These calculated values have been blurred a little, so none is exact

Compound	Space group	System	Functional	Result
monoclinic ZrO2	P21/c	Sc on Zr's site next to Ta on Zr's site	approximate DFT-HSE06	(0/+1) charge transition level above the VBM 0.12 eV
zincblende BN	-	(C_N + O_N) complex	approximate DFT-HSE06	(0/+1) charge transition level above the VBM 0.36 eV
diamond (C)	-	(B_C + B_C) complex	approximate DFT-HSE06	(-2/-1) charge transition level above the VBM 2.79 eV
corundum (Al2O3)	-	(O_i + O_i) complex	approximate DFT-HSE06	(0/+1) charge transition level above the VBM 1.34 eV